Machine-learning estimates, not calculations

zincblende gallium monoarsenide in F-43m, #216, pair made of substitutional Be on the Ga site and substitutional Ag on the Ga site by ML-hybrid DFT (HSE06) (remark: shallow levels aren't counted) → transition level above valence band (-1/-2) 0.43 eV
beta-Si3N4 in P63/m, Li on Si's site next to Sn on Si's site by ML-predicted hybrid DFT (HSE06) (remark: shallow levels aren't counted) → transition level above valence band (+1/0) 0.35 eV
quartz (silicon(IV) oxide) in P3_221, #154, pair made of an O vacancy and substitutional I on the O site by ML-predicted hybrid DFT (HSE06) (remark: shallow levels aren't counted) → transition level above valence band (+3/+1) 1.73 eV
4H-carborundum, pair made of substitutional Te on the Si site and substitutional As on the Si site by ML-estimated hybrid DFT (HSE06) (remark: shallow levels aren't counted) → transition level above valence band (+3/+2) 1.75 eV
ordered Hf0.5Zr0.5O2 in Pc, #7, pair made of a Hf vacancy and substitutional Sr on the Hf site, an ordered alloy by ML-predicted hybrid DFT (HSE06) (remark: shallow levels aren't counted) → transition level above valence band (-2/-4) 2.05 eV
wurtzite GaN in P63mc, W on Ga's site next to interstitial Na by ML-predicted hybrid DFT (HSE06) (remark: shallow levels aren't counted) → transition level above valence band (+1/0) 3 eV
bixbyite indium sesquioxide, pair made of substitutional Re on the In site and substitutional Ga on the In site by ML-estimated hybrid DFT (HSE06) (remark: shallow levels aren't counted) → transition level above valence band (+4/+3) 1.34 eV
2H-aluminium nitride, pair made of substitutional Sc on the Al site and substitutional Na on the Al site by ML-estimated hybrid DFT (HSE06) (remark: shallow levels aren't counted) → transition level above valence band (-1/-2) 1.72 eV
diamond-cubic germanium, pair made of Cr in an interstitial position and an As substitutional by ML-predicted hybrid DFT (HSE06) (remark: shallow levels aren't counted) → transition level above valence band (+1/0) 0.72 eV
alpha-Al2O3 in R-3c, Cl on O's site next to interstitial Cu by estimated hybrid DFT (HSE06) (remark: shallow levels aren't counted) → transition level above valence band (+2/0) 6.59 eV
hafnon (hafnium(IV) silicate), pair made of substitutional Fe on the Hf site and substitutional B on the Si site by surrogate hybrid DFT (HSE06) (remark: shallow levels aren't counted) → transition level above valence band (+1/0) 0.74 eV
diamond (carbon), pair made of a Sb substitutional and a S substitutional by ML-hybrid DFT (HSE06) (remark: shallow levels aren't counted) → transition level above valence band (0/-1) 4.65 eV
2H-molybdenum(IV) sulfide, pair made of substitutional Ga on the Mo site and substitutional Al on the Mo site by ML-predicted hybrid DFT (HSE06) (remark: shallow levels aren't counted) → transition level above valence band (-2/-3) 0.95 eV
diamond cubic elemental silicon, pair made of Cr in an interstitial position and Be in an interstitial position by ML-predicted hybrid DFT (HSE06) (remark: shallow levels aren't counted) → transition level above valence band (+2/+1) 0.01 eV
ceria (cerium(IV) oxide) in Fm-3m, #225, pair made of substitutional Mo on the Ce site and substitutional Mg on the Ce site by ML-hybrid DFT (HSE06) (remark: shallow levels aren't counted) → transition level above valence band (0/-1) 2.82 eV
beta-gallia in C2/m, #12, pair made of Co in an interstitial position and substitutional Zr on the Ga site by ML-predicted hybrid DFT (HSE06) (remark: shallow levels aren't counted) → transition level above valence band (+3/+2) 2.09 eV